Calculated results with some random noise added

A complex of the N interstitial and the N interstitial (N_i–N_i) in monoclinic hafnium oxide was studied in approximate HSE06, where its (1-/2-) charge transition level above the VBM equals 3.61 eV.
Within approximate r2SCAN, diffusion of interstitial vanadium in alumina (Al2O3) (C2/m) (θ-phase, charge state +2, unpaired electrons: 3) (remark: r2SCAN's barrier changed by +0.36 eV from the smaller supercell to the larger, so it may not be converged in the cell's size; By the program's test, r2SCAN's top is a crossing of two electronic states, and not a smooth saddle) is found to have a [0 1 0] migration barrier of 0.08 eV.